Machine-learning estimates, not calculations

ML-r2SCAN+rVV10 predicts that Pmc21 AlInN2(010) [wurtzite (10-10)] on F-43m AlP(110) has a W_sep of 2.53 J/m².
ML-r2SCAN+rVV10 predicts that hexagonal TiB2(10-11) on a hexagonal Zr(10-10) substrate has a W_sep of 4.26 J/m².
ML-r2SCAN+rVV10 predicts that rhombohedral Sb2Te2Se(0001) on a trigonal CaO2H2(0001) substrate has a W_sep of 0.22 J/m².
ML-r2SCAN+rVV10 gives tetragonal W5Si3(101) on a tetragonal KAgO(101) substrate (remark: this method failed a lab check: work of separation) a W_sep of 1.89 J/m².
ML-r2SCAN+rVV10 predicts that tetragonal BaNb4O6(100) on an α-Pt2Si(112) substrate has a W_sep of 2.98 J/m².
ML-r2SCAN+rVV10 predicts that P-3m1 ZrTe2(0001) on I4/mmm Sr4P2O(101) (remark: this method failed a lab check: work of separation) has a W_sep of 0.7 J/m².
ML-r2SCAN+rVV10 predicts that tetragonal HgCdTe2(100) [zincblende (110)] on a tetragonal Bi2O2Se(101) substrate has a W_sep of 0.3 J/m².
ML-r2SCAN+rVV10 gives hexagonal Y5Ge3(10-10) on a hexagonal MgB2(10-11) substrate a W_sep of 2.75 J/m².